According to ML-r2SCAN meta-GGA, the (01-15) surface of rhombohedral N3Sn2Ti5 (R-3m) has an E_surf of 1.43 J/m². According to ML-r²SCAN+U, triclinic CoO8RbSe2 (P-1) has a hole mass of 6.4 m₀. According to ML-r2SCAN meta-GGA, the (100) surface of SrLa4N5 (Immm) has an OH adsorption energy (r2SCAN) of -0.73 eV. According to ML-r2SCAN meta-GGA, monoclinic BiNa2SbSe4 (Cm) has an electronic part of the relative permittivity at the r²SCAN level of 10.0.